Approximate values: calculated results with some random noise added.

Q: What is the approximate HSE06 binding energy (positive if they attract) (Ge_Si(0) + N_O(+1) + h⁺ → Ge_Si–N_O(+2)) for a Ge-for-Si substitution next to a N-for-O substitution in low quartz (SiO2)? A: 0.68 eV.
Our approximate PBE0 estimate of the binding energy (positive if they attract) (In_Zn(+1) + v_Zn(0) → In_Zn–v_Zn(+1)) for an In-for-Zn substitution next to a Zn vacancy defect in wurtzite ZnO (P63mc, hexagonal) is about 0.34 eV.
The approximate r²SCAN prediction for the binding energy (positive if they attract) (Zn_Ga(-1) + v_O(+2) → Zn_Ga–v_O(+1)) of a Zn-on-Ga antisite defect next to an O vacancy defect in monoclinic ZnGaInO4 (P2/m, monoclinic, compositionally ordered alloy) is about 0.89 eV.
The value we adopt for the approximate r²SCAN binding energy (positive if they attract) (N_O(0) + S_O(+1) → N_O–S_O(+1)) of a N-for-O substitution next to a S-for-O substitution in α-quartz SiO2 is about 1.6 eV.
Turning to a C-for-O substitution next to a Zr-for-Al substitution in corundum (Al2O3) (remark: C_O–Zr_Al(+4) may not be converged; the host may rearrange around C_O–Zr_Al(+4)), the approximate PBE0 binding energy (positive if they attract) (C_O(+3) + Zr_Al(+1) → C_O–Zr_Al(+4)) amounts to -1.28 eV.
With the approximate HSE06 functional, the binding energy (positive if they attract) (Mg_Hf(-2) + S_O(+4) → Mg_Hf–S_O(+2)) for a Mg-for-Hf substitution next to a S-for-O substitution in monoclinic HfO2 works out to 4.6 eV.
Approximate r²SCAN binding energy (positive if they attract) (Hf_Al(+1) + O_i(-2) → Hf_Al–O_i(-1)) for a Hf-for-Al substitution next to a native O interstitial in α-Al2O3 (R-3c, rhombohedral): 2.4 eV.
Here the binding energy (positive if they attract) (La_Al(0) + Ti_Al(-1) → La_Al–Ti_Al(-1)) for La on Al's site next to Ti on Al's site in alpha-Al2O3 (R-3c) is given by approximate HSE06 as 0.61 eV.
Approximate HSE06 puts the binding energy (positive if they attract) (As_Ga(+1) + v_Ga(-2) → As_Ga–v_Ga(-1)) for an As-on-Ga antisite defect next to a Ga vacancy defect in zinc-blende GaAs (remark: As_Ga–v_Ga can rearrange into a lower defect; v_Ga can rearrange into a lower defect) at about 1.60 eV.
System: Si on C's site next to interstitial C in 4H-SiC (P63mc) (remark: Si_C–C_i(+2) has rearranged away from the named sites); functional: approximate HSE06; binding energy (positive if they attract) (Fermi level at mid-gap): 2.27 eV.
Entry for a Si-for-Al substitution next to a Ti-for-Al substitution in wurtzite AlN: approximate r²SCAN binding energy (positive if they attract) (Si_Al(+1) + Ti_Al(+1) → Si_Al–Ti_Al(+2)) = about -0.31 eV.
Based on approximate r²SCAN, the binding energy (positive if they attract) (S_Ge(0) + H_i(+1) → S_Ge–H_i(+1)) for substitutional S next to an interstitial H atom in diamond-cubic Ge is estimated at 1.3 eV.
The short answer is that the approximate HSE06 binding energy (positive if they attract) (Fermi level at mid-gap) for Ga on Hf's site next to Ta on Hf's site in HfZrO4 (Pc, an ordered alloy) is 0.35 eV.
Property: binding energy (positive if they attract) (Ga_As(+1) + Si_As(-1) → Ga_As–Si_As(0)); system: a Ga-on-As antisite defect next to a Si-for-As substitution in zinc-blende GaAs; approximate r²SCAN value: about 0.64 eV.
For a C-for-N substitution next to a Zn-for-Al substitution in w-AlN, we find the approximate r²SCAN binding energy (positive if they attract) (C_N(-1) + Zn_Al(-1) → C_N–Zn_Al(-2)) to be about -0.6 eV.
Applied to Ti on Hf's site next to interstitial H in HfZrO4 (Pc, an ordered alloy), approximate HSE06 gives the binding energy (positive if they attract) (Fermi level at mid-gap) as 0.1 eV.
Next is a Cd-for-Ga substitution next to a Ga vacancy defect in wurtzite GaN (P63mc, hexagonal) (remark: Cd_Ga–v_Ga(-4) may not be converged; Cd_Ga–v_Ga can rearrange into a lower defect), where approximate HSE06 puts the binding energy (positive if they attract) (Fermi level at the conduction band's bottom) at -1.5 eV.
